# Surrogate-model predictions for materials that may not exist (not first-principles results)

Crystal	Symmetry	Method	Bulk modulus B [GPa]
Ir16 La3 Mg4 Sc8 Zr1	P2, no. 3	ML-DFT-r2SCAN	156
Ba4 Bi4 Ca1 O28 Pd1 Si8	Cm, no. 8	ML-DFT-r2SCAN	67
MgAu2Zn2Ga2	C2/m	ML-DFT-r2SCAN	87
Al4 Au2 Fr2 Rb2 Yb1	I4/mmm, no. 139	ML-r2SCAN+rVV10	15.7